Surrogate-model predictions

[surrogate HSE06] 4H-SiC, complex of a single Cu interstitial and the S-on-C substitution at nearest-neighbour separation (remark: shallow levels aren't counted): ε(+1/0) above the valence band maximum = 2.92 eV
[surrogate HSE06] β-Si3N4 (space group P63/m), complex of I replacing a N atom and a vacancy on the Si site (remark: shallow levels aren't counted): transition level above valence band (+1/0) = 1.35 eV
[estimated HSE06] HfZrO4 (space group Pc), complex of an aluminum atom occupying a hafnium site and iron in place of one zirconium atom, an ordered alloy (remark: shallow levels aren't counted): +1/0 level relative to the VBM = 0.87 eV
[ML-estimated HSE06] orthorhombic Si2N2O, N vacancy beside a Se atom occupying an O site (remark: shallow levels aren't counted): 0/-1 level relative to the VBM = 3.39 eV
[ML-predicted HSE06] rutile TiO2, substitutional Ca on the Ti site directly beside the Ge_Ti substitutional defect (remark: shallow levels aren't counted): transition level above valence band (0/-2) = 0.61 eV
[estimated HSE06] monoclinic HfO2, C_Hf-S_O complex (remark: shallow levels aren't counted): ε(+4/+2) referenced to the valence band edge = 2.07 eV
[surrogate HSE06] monoclinic ZrO2 (space group P21/c), Be on the Zr sublattice directly beside an interstitial Li atom (remark: shallow levels aren't counted): transition level for +1/-1 relative to the VBM = 1.19 eV
[surrogate HSE06] quartz-type GeO2, complex of C at a site normally held by O and a single Zr atom replacing Ge at nearest-neighbour separation (remark: shallow levels aren't counted): location of ε(+1/0) above the valence band edge = 3.02 eV
[estimated HSE06] cubic In2O3, C_In substitution next to Zn substituting for In (remark: shallow levels aren't counted): position of the +2/+1 level above the VBM = 0.45 eV
[surrogate HSE06] HfSiO4 (space group I41/amd), nearest-neighbor pair of a Si vacancy and an O vacancy (remark: shallow levels aren't counted): transition level above valence band (+2/+1) = 1.51 eV
[ML-HSE06] diamond cubic Si (space group Fd-3m), Te on the Si site paired with an extra, interstitial Fe atom (remark: shallow levels aren't counted): ε(+2/+1) − E_V = 0.56 eV
[surrogate HSE06] BN (space group F-43m), complex of an O atom occupying a N site and Sb on the B site (remark: shallow levels aren't counted): 0/-1 ionization level above the VBM = 4.54 eV
[estimated HSE06] wurtzite GaN (space group P63mc), substitutional Re on the Ga site paired with Fe at a site normally held by Ga at nearest-neighbour distance (remark: shallow levels aren't counted): position of the +3/+2 level above the VBM = 0.71 eV
[ML-predicted hybrid DFT (HSE06)] sapphire (Al2O3), pair made of the vanadium interstitial and Li replacing Al (remark: shallow levels aren't counted): (3+/2+) triple donor level above the valence band = 0.27 eV
[ML-HSE06] SiGe, ordered as zinc blende (the real alloy is random), W on Si's site next to interstitial Ni (remark: shallow levels aren't counted): transition level for +1/0 relative to the VBM = 0.59 eV